Estimates, from a fitted model

For each compound: ML-estimated bulk modulus [gigapascals]; ML-estimated fusion temperature [K]; ML-estimated thermal conductivity k [W/(m K)]
Fe(AlS2)2 = 59 1482 2.80
TaMoFe [P6₃/mmc] = 252 2081 13.5
AlS = 31.9 1374 11.6
As0.8Co0.2 = 114 1146 7.5
FeGaCoW = 223 1593 6.7
Cs₂TaO₄ = 32.2 1225 1.11
Y₄Si₂₄ = 93 1211 12.5
FeLi = 53 923 28.6
TbNiSb₃ = 86 1337 11.9
Zr₀.₅Ti₀.₅C₀.₉₇ = 227 3355 34.9
BiRhO3 = 164 1418 3.80
CuCrF₆ [P-1] = 23.7 727 2.59
MnNiP = 131 1388 6.9
Ca₀.₅Mg₀.₉₈₇Fe₀.₀₁Mn₀.₀₀₂C₂.₅₀₁O₆ = 83 1045 4.51
Si₀.₀₉Ge₀.₉₁ = 77 1016 13.4
CuH₄SO₆ = 37.2 637 2.38
V₂TlO₄ = 82 1492 2.18
Hf₂Co = 115 1540 9.0
Dy₂BaAl₂O₇ = 162 2055 2.95
Ta0.34BW0.66 = 336 3064 41.7
YFe3.13Al8.87 = 117 1504 14.0
YTe₀.₂S₀.₈ = 92 2241 21.3
NdRbNi4As4 = 61 1480 14.2
LaPdF7 = 46.0 932 1.49
MnPdO₂ = 153 1769 36.9
Rb0.1K0.9H = 14.3 782 2.95
MgSiCl₆ = 17.7 484 1.58
PbTmO2I = 50.1 1499 1.32
LaNi₃As₄ = 106 1517 11.1
TiSiWO₇ = 85 1452 3.53
MnPbO₃ = 91 1368 2.26
Sb₂Mn₄O₉ = 148 1747 4.56